Estimates, from a fitted model

Columns: ML-estimated thermal conductivity [W/(cm K)]; ML-estimated Debye temperature [K]; ML-estimated bulk modulus [GPa]
Cs2Ca3La16O28: 0.0141 355 101
Ca0.25Sr0.75MgSiO4: 0.0226 574 108
V2Ga4Ca: 0.083 385 92
MgIn2Te4: 0.0136 167 26.2
TiSiBi: 0.202 335 96
TcH4: 0.186 459 70
Mg8Sn3Si: 0.0384 385 44.9
Zn3V3HfK3O14: 0.0165 363 58
BaSr3Ir3O10: 0.0197 334 144
Sn0.77In0.23S: 0.0089 217 36.2
CoDy2BaS5: 0.0107 271 68
Mg2Ge0.17Si0.83: 0.0424 556 55
Sr6Zr4Sb2Se3S14: 0.0080 266 55
Pt2CdCs3Br5Cl8: 0.0051 126 13.9
InRb3As2: 0.0094 152 18.2
cadmium monochloride: 0.0127 160 23.1
orthorhombic Ga2Ca5Sb6 [Pbam]: 0.0142 244 44.0
BiAsSe3: 0.0062 179 37.9
Ag1.95Cu0.05Te: 0.00296 152 57
P0.98As0.02: 0.169 302 24.8
LiTlS: 0.0103 160 20.8
Nb4GeTe4 [Pbam]: 0.0125 230 56
Nd2CCl: 0.125 288 76
EuPd2.96Ni0.04B0.48: 0.153 222 130
Ni3Zr3Si4: 0.154 485 167
Sr0.5Mn0.5S: 0.0235 288 54
AgScSe2: 0.0108 216 61
Cd0.63Mn0.37Te: 0.0151 157 37.1
Ca3Na2Sb2O9: 0.0318 464 91
Ge3As2: 0.067 298 49.7
Na0.58Cs0.42Cl: 0.0106 211 20.1
YbErSe3: 0.0121 210 65